Rough figures, taken from calculations and perturbed at random.

Checked the approximate r²SCAN (VASP, relaxed) dopant segregation energy referenced to the bulk for S_Ge at the a-Ti$_{0.33}$(Si,Ge)0.67/Si$_{0.5}$Ge$_{0.5}$ contact (plane 2, site 4, 2 Ge + 2 Si neighbours, sample 2) and got -1.33 eV.
In approximate r2SCAN, the metastable (+/2+) defect level above the top of the valence band associated with the F$_{C}$–N$_{C}$ center in 4H-silicon carbide is 1.51 eV.
[approximate HSE06] The segregation energy E$_{seg}$ from the Si$_{0.75}$Ge$_{0.25}$ interior for B_Ge or B_Si at the Si$_{0.75}$Ge$_{0.25}$/Si(001) interface (1.69×10¹⁴ per cm²) (remark: the alloy is an ordered stand-in) is about 0.01 eV.
With the approximate r²SCAN+rVV10 functional, the interface separation energy for Pm-3m ZrRu(110) on Immm Na2PtO2(001) (remark: this method failed a lab check: work of separation) works out to about 2.6 J/m2.
When diffusion of interstitial nitrogen in zinc-blende ZnTe (F$\bar{4}$3m, q=0, unpaired electrons: 1) (remark: The search reached its limit of time before it had tried every likely hop, so a lower path is likelier than usual) is treated with approximate HSE06, the migration barrier for 3D diffusion is about 0.28 eV.
Here the binding energy of the complex for neutral defects (energy released on pairing) for the Si$_{Hf}$–N$_{i}$ center in m-hafnia (remark: N_i can rearrange into a lower defect) is given by approximate HSE06 as 1.3 eV.
For the binding energy of the complex for Fermi energy at the conduction band edge (energy released on pairing) of the C$_{B}$–C$_{B}$ center in cubic boron nitride (BN) (F$\bar{4}$3m) (remark: some electrons of C_B–C_B(-4) may be the host's own; C_B–C_B(-4) may not be converged), approximate HSE06 yields about 1.35 eV.
The approximate r²SCAN with HSE06 band edges number for the Φ$_{Bp}$ of a RuO$_2$ contact on β-Ga$_2$O$_3$(001) (remark: this method failed its lab check) is about 2.60 eV.
Estimated (3+/5+) defect level above the top of the valence band for the C$_{O}$–N$_{O}$ center in ferroelectric orthorhombic hafnia (remark: C_O–N_O(+5) may not be converged) (approximate r2SCAN): 1.45 eV.
The approximate r²SCAN+rVV10 with HSE06 band edges value of the barrier height for holes going from Si to RuSe$_2$ for cubic RuSe$_2$(100) with a cubic Si(100) overlayer is about 1.5 eV.
[approximate r²SCAN+rVV10] The interface separation energy for the tetragonal Bi$_2$O$_2$Se(103)/orthorhombic perovskite BaTiO$_3$(010) interface is about 1.53 J/m2.
Based on approximate r2SCAN, the binding energy of the complex for (F$_{O}$-N$_{O}$)$^{••••••}$ from F$_{O}^{•}$ + N$_{O}^{•••••}$ (energy released on pairing) for the F$_{O}$–N$_{O}$ center in orthorhombic hafnia (HfO$_2$) (Pca2$_1$) (remark: the host may rearrange around F_O–N_O(+6); F_O–N_O(+6) may not be converged; the host may rearrange around N_O(+5); N_O(+5) may not be converged) is estimated at about -0.68 eV.
Within the approximate r2SCAN approximation, the migration barrier for 3D diffusion for diffusion of interstitial palladium in 3C-silicon carbide (F$\bar{4}$3m, q=+1, unpaired electrons: 1) takes the value 1.48 eV.
Result for the Ca$_{Zr}$–Sc$_{Zr}$ center in monoclinic zirconium dioxide (P2$_1$/c) (remark: the host may rearrange around Ca_Zr–Sc_Zr(0); the host may rearrange around Ca_Zr(0)), approximate HSE06 level, binding energy of the complex for neutral defects (energy released on pairing): about 0.48 eV.
Approximate r2SCAN | arsenic substituted for nitrogen at the interface of In$_{0.25}$Ga$_{0.75}$N grown on GaN(0001) (0.71×10¹⁴ per cm²) | segregation energy E$_{seg}$ from the In$_{0.25}$Ga$_{0.75}$N interior | -0.05 eV
With exchange and correlation described by approximate r2SCAN, the (0/+) defect level above the top of the valence band for the Zn$_{Ga}$–V$_{Ga}$ center in monoclinic IGZO (InGaZnO$_4$) (P2/m, an ordered alloy) (remark: Zn_Ga–v_Ga(+1) can rearrange into a lower defect; the host may rearrange around Zn_Ga–v_Ga(+1); the host may rearrange around Zn_Ga–v_Ga(0)) is about 0.33 eV.
If approximate r2SCAN is used for As migration by the interstitial mechanism in Ge (Fd-3m, diamond-cubic, charge 0, unpaired electrons: 1), the resulting migration barrier for 3D diffusion is about 0.3 eV.
